Within ML-r²SCAN+rVV10, Re(0001) on Ti-ended Ti5Si3(0001) (Mn5Si3 structure) (remark: this method failed a lab check) is found to have a contact angle θ of 78 deg.

Ni(001) on a Pt₂Si(101) (ThH2 structure) substrate was studied in ML-r²SCAN+rVV10 (remark: this method failed a lab check), where its contact angle θ equals 80 deg.

Within ML-r²SCAN+rVV10, NiAl(110) on an Al₂O₃(0001) (corundum structure) substrate (remark: this method failed a lab check) is found to have a contact angle θ of 110 deg.

Within ML-r²SCAN+rVV10, Ru(0001) on Sn-ended Zr2SnC(0001) (211 MAX structure) (remark: this method failed a lab check) is found to have a contact angle θ of 84 deg.

La(001) on a Ta-terminated TaN(0001) (ε-TaN structure) substrate was studied in ML-r²SCAN+rVV10 (remark: this method failed a lab check), where its contact angle θ equals 0 deg.

Within ML-r²SCAN+rVV10, Al(111) on a LiTaO₃(101̄0) (lithium niobate structure) substrate (remark: this method failed a lab check) is found to have a contact angle θ of 93 deg.

AgMg(110) on a TiSi-terminated Ti₅Si₃(0001) (Mn5Si3 structure) substrate was studied in ML-r²SCAN+rVV10 (remark: this method failed a lab check), where its contact angle θ equals 10 deg.

Within ML-r²SCAN+rVV10, Cd(0001) on a ZrO₂(111) (baddeleyite structure) substrate (remark: this method failed a lab check) is found to have a contact angle θ of 84 deg.

Within ML-r²SCAN+rVV10, CuAu(101) on a TaB(101) (CrB structure) substrate (remark: this method failed a lab check) is found to have a contact angle θ of 0 deg.

Within ML-r²SCAN+rVV10, Rh(001) on Mo-ended Mo2B(001) (CuAl2 structure) (remark: this method failed a lab check) is found to have a contact angle θ of 17 deg.

La(001) on a Mo-terminated Mo₂B(001) (CuAl2 structure) substrate was studied in ML-r²SCAN+rVV10 (remark: this method failed a lab check), where its contact angle θ equals 0 deg.

Within ML-r²SCAN+rVV10, Cu(111) on a CaWO₄(001) (scheelite structure) substrate (remark: this method failed a lab check) is found to have a contact angle θ of 136 deg.

Cd(0001) on a CaSnO₃(001) (orthorhombic perovskite structure) substrate was studied in ML-r²SCAN+rVV10 (remark: this method failed a lab check), where its contact angle θ equals 45 deg.

K(110) on a Ca-terminated CaZrO₃(010) (orthorhombic perovskite structure) substrate was studied in ML-r²SCAN+rVV10 (remark: this method failed a lab check), where its contact angle θ equals 0 deg.

Within ML-r²SCAN+rVV10, RuAl(110) on a Ta₂O₅(111) (B-type pentoxide structure) substrate (remark: this method failed a lab check) is found to have a contact angle θ of 121 deg.

Within ML-r²SCAN+rVV10, Y(0001) on TiN(110) (rock salt structure) (remark: this method failed a lab check) is found to have a contact angle θ of 1 deg.

Within ML-r²SCAN+rVV10, Cr(110) on a WSi₂(110) (molybdenum disilicide structure) substrate (remark: this method failed a lab check) is found to have a contact angle θ of 63 deg.

NiAl(110) on a Mo-terminated SrMoO₃(001) (cubic perovskite structure) substrate was studied in ML-r²SCAN+rVV10 (remark: this method failed a lab check), where its contact angle θ equals 92 deg.

Na(110) on GaPO4(01−12) (berlinite structure) was studied in ML-r²SCAN+rVV10 (remark: this method failed a lab check), where its contact angle θ equals 5 deg.

Within ML-r²SCAN+rVV10, Cu(111) on CuAlO2(01−12) (delafossite structure) (remark: this method failed a lab check) is found to have a contact angle θ of 113 deg.

Within ML-r²SCAN+rVV10, RuAl(110) on a CoSi(001) (FeSi structure) substrate (remark: this method failed a lab check) is found to have a contact angle θ of 63 deg.

AgMg(110) on a NaTaO₃(120) (orthorhombic perovskite structure) substrate was studied in ML-r²SCAN+rVV10 (remark: this method failed a lab check), where its contact angle θ equals 102 deg.

Within ML-r²SCAN+rVV10, Cu(111) on a Ga₂O₃(0001) (corundum structure) substrate (remark: this method failed a lab check) is found to have a contact angle θ of 109 deg.

CuAu(101) on a B-terminated TiB₂(0001) (aluminium diboride structure) substrate was studied in ML-r²SCAN+rVV10 (remark: this method failed a lab check), where its contact angle θ equals 0 deg.

Within ML-r²SCAN+rVV10, Cd(0001) on ZrO2(−111) (baddeleyite structure) (remark: this method failed a lab check) is found to have a contact angle θ of 79 deg.

Within ML-r²SCAN+rVV10, Ag(111) on a Si-terminated Ti₃SiC₂(0001) (312 MAX structure) substrate (remark: this method failed a lab check) is found to have a contact angle θ of 31 deg.

La(111) on a N-terminated Ta₂N(0001) (ε-Fe2N structure) substrate was studied in ML-r²SCAN+rVV10 (remark: this method failed a lab check), where its contact angle θ equals 0 deg.

Rh(111) on Li2O(111) (antifluorite structure) was studied in ML-r²SCAN+rVV10 (remark: this method failed a lab check), where its contact angle θ equals 135 deg.

Within ML-r²SCAN+rVV10, Rh(001) on a SnO₂(101) (rutile structure) substrate (remark: this method failed a lab check) is found to have a contact angle θ of 103 deg.

La(111) on a ZnF₂(100) (rutile structure) substrate was studied in ML-r²SCAN+rVV10 (remark: this method failed a lab check), where its contact angle θ equals 27 deg.

Within ML-r²SCAN+rVV10, Os(0001) on an Al-terminated Nb₂AlC(0001) (211 MAX structure) substrate (remark: this method failed a lab check) is found to have a contact angle θ of 73 deg.

Cd(0001) on a GeO₂(100) (rutile structure) substrate was studied in ML-r²SCAN+rVV10 (remark: this method failed a lab check), where its contact angle θ equals 84 deg.